Predictions of a model fitted to DFT (not calculations):

Crystal & Method & Remark & Result \\
\hline
tetraindium triselenide (100)/strontium oxide (100) heterostructure & ML-r2SCAN+rVV10 with HSE06 band edges & - & valence band offset (In$_4$Se$_3$ relative to SrO) 1.87 eV \\
RbSmSe$_2$ (10-14)/perovskite calcium stannate (010) heterostructure & ML-r2SCAN+rVV10 with HSE06 band edges & 4f levels left out & valence band offset (RbSmSe$_2$ relative to CaSnO$_3$) 2.34 eV \\
potassium bromide (100)/nickel tungstate (010) heterostructure & ML-r2SCAN+rVV10 with HSE06 band edges & - & valence band offset (KBr relative to NiWO$_4$) -0.06 eV \\
barium antimonate (10-12)/KErTe$_2$ (10-14) heterostructure & ML-r2SCAN+rVV10 with HSE06 band edges & 4f levels left out & valence band offset (BaSb$_2$O$_6$ relative to KErTe$_2$) -3.77 eV \\
beryllium sulfide (110)/silicon (100) heterostructure & ML-r2SCAN+rVV10 with HSE06 band edges & - & valence band offset (BeS relative to Si) -2.16 eV \\
magnesium metagermanate (010)/silver chloride (110) heterostructure & ML-r2SCAN+rVV10 with HSE06 band edges & - & valence band offset (MgGeO$_3$ relative to AgCl) -1.51 eV \\
titanium disulfide (0001)/GeC$_2$N$_4$ (110) (Pn-3m) heterostructure & ML-r2SCAN+rVV10 with HSE06 band edges & - & valence band offset (TiS$_2$ relative to GeC$_2$N$_4$) 1.66 eV \\
barium nickelate (10-10)/Pb$_2$OClF (010) heterostructure & ML-r2SCAN+rVV10 with HSE06 band edges & - & valence band offset (BaNiO$_3$ relative to Pb$_2$OClF) 1.08 eV \\